Estimates, from a fitted model

compound | ML-estimated bulk modulus B [GPa]
P6/mmm AlYPd4 = 144
Br2IO = 11.4
Fe0.29V0.71 = 203
Ta0.04W0.96 = 314
Gd6CdTcO12 = 147
Ca2ReBO6 = 133
CSe = 6.6
LaNdO3 = 132
Pd2.556Pt0.4Au0.092Sn0.952 = 173
Tb2Ti5O13 = 160
EuZn6CuNi = 80
FeNd2O4 = 135
BeGa2Te4 = 40.0
FeNbZrTi = 138
Ba3Al2Co3As7 = 61
CsCaCo2F7 = 57
Fd-3m Ti4V2O = 170
MgZn4PbS6 = 58
Cd2SiTe11GeMn3 = 32.9
Mn4.6Fe0.4SiC2 = 160
Ho3Zn2 = 56
CuZnO2 = 125
Y4Si11C2N16 = 162
RhCu = 191